Estimated by a model fitted to DFT

We ran estimated HSE06 on a complex of a substitutional titanium impurity at the silicon site and a substitutional oxygen impurity at the silicon site (Ti_Si–O_Si) in 4H-SiC and found that its binding energy (positive if they attract) (Fermi level at mid-gap) is 0.69 eV. When Fe on Hf's site next to interstitial Na in monoclinic HfO2 (P21/c) is calculated with estimated HSE06 (remark: shallow levels aren't counted), the transition level above valence band (+1/0) is 0.82 eV.